These calculated values have been blurred a little, so none is exact.

In the approximate HSE06 description of a defect pair of a substitutional Be impurity at the B site and a substitutional C impurity at the B site in cubic boron nitride, the metastable transition level ε(-2/-1) measured down from the CBM is -0.1 eV.
If approximate HSE06 is used for a defect pair of a substitutional Cd impurity at the Ga site and a H interstitial in cubic gallium phosphide, the resulting metastable transition level ε(-2/-1) measured down from the CBM is about 0.77 eV.
In the approximate HSE06 description of a defect pair of a substitutional P impurity at the Si site and a N vacancy in β-silicon nitride (P63/m) (remark: P_Si–v_N can rearrange into a lower defect), the metastable transition level ε(+1/+2) measured down from the CBM is 3.96 eV.
For a defect pair of a substitutional Hf impurity at the La site and a La vacancy in A-lanthanum oxide, the metastable transition level ε(-1/0) measured down from the CBM at the approximate HSE06 level of theory is 3.17 eV.
The entry for a defect pair of a substitutional Si impurity at the Zr site and an O vacancy in m-zirconia records the approximate HSE06 metastable transition level ε(+1/+2) measured down from the CBM as 1.2 eV.
Within approximate HSE06, the metastable transition level ε(-2/-1) measured down from the CBM for a vacancy of Ga next to a vacancy of Sb in zinc-blende GaSb (F-43m) comes to 0.21 eV.
Here the metastable transition level ε(-1/0) measured down from the CBM for Ga on Al's site next to interstitial Cu in alpha-Al2O3 (R-3c) (remark: the host may rearrange around Ga_Al–Cu_i(-1)) is given by approximate HSE06 as 1.67 eV.
Entry for a defect pair of a substitutional F impurity at the O site and an Al vacancy in rhombohedral perovskite lanthanum aluminate: approximate HSE06 metastable transition level ε(-2/-1) measured down from the CBM = about 4.69 eV.
System: C on N's site next to P on N's site in wurtzite GaN (P63mc); functional: approximate HSE06; metastable transition level ε(+2/+3) measured down from the CBM: 2.55 eV.
Approximate HSE06 | C on N's site next to Li on Al's site in wurtzite AlN (P63mc) (remark: C_N–Li_Al(+2) has rearranged away from the named sites; C_N–Li_Al can rearrange into a lower defect) | metastable transition level ε(+1/+2) measured down from the CBM | about 4.0 eV
Density functional theory with approximate HSE06 puts the metastable transition level ε(-3/-2) measured down from the CBM for a defect pair of a substitutional C impurity at the O site and a Cu interstitial in α-quartz silica (P3221) (remark: the host may rearrange around C_O–Cu_i(-3); C_O–Cu_i(-3) may not be converged) at 1.1 eV.
The approximate HSE06 metastable transition level ε(+1/+2) measured down from the CBM for a defect pair of a substitutional F impurity at the O site and a substitutional P impurity at the Si site in hafnium silicate (I41/amd) is about 2.73 eV.
Q: What is the approximate HSE06 metastable donor ionization energy (0/+1) for a defect pair of a substitutional Hf impurity at the Y site and a substitutional Si impurity at the Y site in cubic yttrium oxide (Ia-3)? A: about 1.30 eV.
